Estimates, from a fitted model

Table 1. Selected properties of Sb2Se. ML-estimated stiffness coefficient C11: 100 GPa
Table 1. Selected properties of KFe(SeO$_{3}$)$_{2}$. ML-estimated band gap E_g: 2.89 eV
Table 1. Selected properties of Y$_{3}$Cu$_{4}$Sn$_{4}$. ML-estimated volume per atom: 20.4 Å³/atom
Table 1. Selected properties of NaCuS$_{2}$. ML-estimated bulk modulus B: 34.2 GPa
Table 1. Selected properties of Ir0.95Os0.05O2. ML-estimated heat conductivity: 75 W/(m K)
Table 1. Selected properties of LiAs$_{5}$H$_{18}$N$_{2}$Se$_{19}$. ML-estimated volume per atom: 18.78 Å³/atom
Table 1. Selected properties of Mg$_{5}$GeB$_{6}$C$_{6}$. ML-estimated bulk modulus B: 125 GPa
Table 1. Selected properties of SRh$_{3}$C. ML-estimated hardness: 258 HV